1. HfAuAl (space group F-43m), neutral Al vacancy, Al-rich: ML-r2SCAN formation energy 3.84 eV